# Learned estimates of DFT results for possibly hypothetical materials

| Crystal | Space group | Case | Functional | Remark | Result |
|---|---|---|---|---|---|
| a-Ba₄₆Al₂Sr₁.₅O₅₀.₅ | - | - | ML-r2SCAN meta-GGA | a learned potential made the glass | static relative permittivity εr 17.8 |
| SrGeRuO5 | C2/c | at 300 K | ML-r2SCAN meta-GGA | - | phonon thermal conductivity of the isotopically pure crystal 5.8 W/(m·K) |
| AgNb₃O₈ | Ibam | fluorine dopant on an oxygen site | ML-HSE06 hybrid DFT | further charges may be stable | (+/0) thermodynamic transition level above the valence band edge 2.77 eV |
| TaNb12Ga3 | Pmmm | (201) surface | ML-r2SCAN meta-GGA | - | vacuum work function 3.93 eV |
| Rb2KPu3O12 | R-3m | (0001) surface | ML-r2SCAN+U | - | ionization potential 5.27 eV |
| CaMg₂Sc₂Al₂ZnS₁₀ | Pm | - | ML-r2SCAN meta-GGA | - | shear modulus G 29.7 GPa |
| Al₂AsPO₈ | Im-3 | - | ML-r2SCAN meta-GGA | - | electron effective mass 0.55 m_e |
| Mn₂CdSnS₄ (120) | Pmn2₁ | from the bulk band edges | ML-HSE06 hybrid DFT | - | ionization potential 5.88 eV |
| TbNbGe₂ (210) | Pnma | - | ML-r2SCAN+rVV10 | - | vacuum work function 4.08 eV |
| TlH₃Br₄ (01-15) | R-3c | - | ML-r2SCAN+rVV10 | - | surface energy per unit area 0.16 J/m² |
| Ge₂TeSe₃S₃ | P-3 | - | ML-r2SCAN+rVV10 | without LO-TO splitting | top zone-centre optical mode 404 cm⁻¹ |
| La₂Cu₃AuIn₄ | P-4m2 | - | ML-r2SCAN meta-GGA | - | bulk modulus K 82 GPa |
| interface of InGaSb (In content 68.75%) with InGaSb (In content 50%), pseudomorphic on ZnTe(001) | - | - | ML-HSE06 + spin-orbit coupling | this method failed a lab check | conduction band offset (In₀.₅Ga₀.₅Sb relative to In₀.₆₈₇₅Ga₀.₃₁₂₅Sb) 0.09 eV |
| CaZnSi₂P₄ | I-4 | - | ML-r2SCAN meta-GGA | - | E_f -0.46 eV/atom |
| La3MoO6 | P21/m | - | ML-r2SCAN meta-GGA | - | static dielectric constant κ 19.8 |
| amorphous Si37Ga34In29 oxide | - | - | ML-r2SCAN+rVV10 | a learned potential made the glass | energy of formation -2.31 eV/atom |